Calculated results with some random noise added

## ferroelectric orthorhombic HfO2, C_O-Zr_Hf pair
approximate HSE06 results
pair binding energy for a Fermi level at mid-gap: -0.04 eV